| compound | theory | remark | electron barrier [eV] |
|---|---|---|---|
| film of Sb₂Te(0001) on zinc-blende BN(111)A, lattice match 2 | ML-r²SCAN+rVV10 with HSE06 band edges | this method failed a lab check | 2.99 |